Neural-network predictions for possibly hypothetical materials (not first-principles results):

Calculations on rhombohedral LaRh2Cu in R-3m, rhombohedral with ML-r2SCAN yield a bulk modulus K of 135 GPa. With ML-r2SCAN, we obtain for monoclinic Ba3Ca7BiPd6 in C2/m, monoclinic a bulk modulus K of 32.5 GPa. With ML-r²SCAN+rVV10, we obtain for monoclinic K2CeAcSe4 in P21/m, monoclinic an effective hole mass of 33 m₀. Calculations on rhombohedral TlIn2F9 in R-3c, rhombohedral with ML-r²SCAN+U yield an effective hole mass of 4.8 m₀. With ML-r²SCAN+rVV10, we obtain for rhombohedral bismuth(0001) with a cubic strontium selenide (100) overlayer (remark: this method failed a lab check) a work per unit area to separate the interface into two free surfaces of 0.39 J/m^2. With ML-r²SCAN+U, we obtain for the (010) face of orthorhombic MnHfO4 in Cmcm, orthorhombic a surface energy γ of 0.94 J/m^2. Calculations on ML molybdenum diselenide supported on Ti3C2Cl2 with ML-r²SCAN+rVV10 with HSE06 band edges (remark: this method failed a lab check) yield a Schottky barrier height for electrons of 0.82 eV. Calculations on trigonal gallium phosphate (0001) with a trigonal gallium phosphate (0001) overlayer, fit 2 with ML-r²SCAN+rVV10 (remark: this method failed a lab check) yield a work per unit area to separate the interface into two free surfaces of 3.43 J/m^2. Calculations on the (151) face of orthorhombic Hf7Ni10 in Cmce, orthorhombic with an ML model of the study of adsorption in HSE06+D4 (starting from r²SCAN's structures) yield a CO adsorption energy (HSE06+D4) of -2.74 eV. With ML-r²SCAN with HSE06 band edges, we obtain for an interstitial hydrogen atom (H_i) in rhombohedral YCuO2 in R-3m, rhombohedral (in the growth environment that most promotes this defect) (remark: further charges may be stable) a defect formation enthalpy with the Fermi energy at midgap of 1.78 eV. With ML-r²SCAN, quasi-harmonic to first order, we obtain for Cd4PdO5 in P42/m an average linear CTE at 300 K (r2SCAN) of 9.6 ppm/°C. Calculations on rhombohedral ZnSb2Se2S2 in R-3m, rhombohedral with ML-r²SCAN+rVV10, with PBEsol+U's ε∞ yield a static dielectric constant κ of 98.